Neural-network predictions for materials that may not exist (not simulated directly).

ML-DFT (r2SCAN) predicts that Fe72B23Mo5 metallic glass (remark: a learned potential made the glass) has a ρ of 7.48 g/cm^3.